orthorhombic Mg2Hg4Sb6O21 (space group I212121); ML-PBEsol+U; total (electronic + ionic) dielectric constant 13.9
monoclinic K4In2Ga6S21 (space group C2/c); ML-r2SCAN meta-GGA; total (electronic + ionic) dielectric constant 10.0
triclinic BaMnF4 (space group P1); ML-r²SCAN+U and HSE06; total (electronic + ionic) dielectric constant 12.6
trigonal Pr2FeMnO6 (space group P-3m1); ML-r²SCAN+U and HSE06; total (electronic + ionic) dielectric constant 28.4
rhombohedral RaB2O4 (space group R3c); ML-HSE06 hybrid DFT; total (electronic + ionic) dielectric constant 7.6
CdTi2O5 (space group Cmcm); ML-r2SCAN meta-GGA; total (electronic + ionic) dielectric constant 20.5
monoclinic MoO2(HPO4)·H2O (space group P21/m); ML-DFT (PBEsol); total (electronic + ionic) dielectric constant 6.9
triclinic Sc2GaF9 (space group P1); ML-r2SCAN meta-GGA; total (electronic + ionic) dielectric constant 6.50
cubic CoCr2O4 (space group Fd-3m); ML-r²SCAN+U, with HSE06's ε∞; total (electronic + ionic) dielectric constant 9.5
bustamite-type CaFeSi2O6; ML-r²SCAN+U and HSE06; total (electronic + ionic) dielectric constant 8.4
monoclinic BaS8 (space group P2/c); ML-r2SCAN meta-GGA; total (electronic + ionic) dielectric constant 7.4
Th2N3H (space group P3m1); ML-r2SCAN meta-GGA; total (electronic + ionic) dielectric constant 29.3
monoclinic BaSrSb4O8 (space group C2/m); ML-r2SCAN meta-GGA; total (electronic + ionic) dielectric constant 15.5
ZrO(TeO3) (space group Pnma); ML-r²SCAN+D4; total (electronic + ionic) dielectric constant 18.6
tetragonal CeMnAsO (space group P4/nmm); ML-r2SCAN meta-GGA; total (electronic + ionic) dielectric constant 23.5
monoclinic Sc6Mn3Al3S16 (space group C2); ML-r²SCAN and PBEsol+U; total (electronic + ionic) dielectric constant 16.0